Compound  Space group  Method  Formation energy from the elements [eV per atom]
tetragonal Sc<sub>3</sub>Mn<sub>2</sub>Os<sub>3</sub>Rh<sub>4</sub>  P4/mmm  ML-DFT-r2SCAN  -0.51